Estimates, from a fitted model

Columns: ML-estimated thermal conductivity κ [W/(cm K)]; ML-estimated melting temperature [K]; ML-estimated formation enthalpy [eV/atom]; ML-estimated atomic volume [Å³]
AlH$_{9}$O$_{3}$ | 0.035 306 -0.8 9.9
AsSiTe$_{3}$ | 0.010 754 -0.11 29
Fm$\bar{3}$m Cd$_{0.49}$Sr$_{0.51}$F$_{2}$ | 0.022 1409 -3.3 14.7
K$_{3}$TaO$_{4}$ | 0.017 1342 -2.5 18.6
Cs$_{3}$Al$_{3}$InH$_{15}$ | 0.014 562 -0.23 17.5
KTlI$_{2}$ | 0.0046 730 -1.1 41
Ba0.3Sr0.7TiO3 | 0.043 2043 -3.5 12.2
Zn$_{0.12}$Hg$_{0.88}$Te | 0.009 923 -0.20 33
SnSiTe3 | 0.013 840 -0.23 31
rubidium triiodide | 0.0046 519 -0.9 46
Rb$_{3}$BiS$_{3}$ | 0.0063 985 -1.1 34
CsPd$_{2}$Br$_{5}$ | 0.008 696 -0.9 31
Zr$_{0.72}$Ti$_{0.28}$CoSb | 0.12 1838 -0.75 18.1
Hg4SeTe3 | 0.009 941 -0.17 32
F-43m TbSbPd | 0.023 1760 -1.2 23
Cc FeGaSe$_{3}$ | 0.024 1140 -0.59 23
CuBiP$_{0.06}$Se$_{0.94}$O | 0.009 1174 -0.73 17.4
Tm$_{2}$Hf$_{2}$S$_{7}$ | 0.011 1860 -2.0 21
LiGd(WSe$_{4}$)$_{2}$ | 0.013 1137 -0.8 25
Sm$_{3}$Al$_{5}$O$_{12}$ | 0.08 2174 -3.6 11.1
Pnma SnSe0.85S0.15 | 0.011 1027 -0.46 26
RbSrAs | 0.011 1273 -0.9 37
Ge$_{2}$SO | 0.025 865 -0.8 19.0
Cu$_{2}$Sn$_{4}$Pb$_{4}$Se$_{4}$S$_{9}$ | 0.0067 955 -0.46 25